ML-RPBE predicts that Nb5Ir (111) (space group Cmmm) has a CH3 adsorption energy (RPBE) of 0.09 eV.
ML-r2SCAN+U gives HfWO4 (100) (space group I41md) (from the bulk band edges) a valence band maximum below the vacuum level of 4.90 eV.
ML-r2SCAN+rVV10 predicts that the hexagonal CrSb (10-11)/rhombohedral Bi2Te2S (0001) interface (remark: this method failed a lab check) has a W_sep of 1.04 J/m^2.
ML-r²SCAN predicts that amorphous Fe56Sn35Zr9 (remark: a learned potential made the glass) has a formation energy of 0.17 eV/atom.
ML-r2SCAN+D3 gives Ga0.62Te0.38 glass (remark: a learned potential made the glass) a formation energy of -0.26 eV/atom.
ML-HSE06 predicts that Li13P4N10Br3 (space group P3m1) has an optical dielectric constant of 3.42.
ML-r2SCAN+rVV10 predicts that La2SnS4 (space group C2/m) has a modulus of rigidity of 19.3 GPa.
ML-r2SCAN+rVV10 gives Hf2PNSe (space group P21/m) an estimated bandgap energy of 0.32 eV.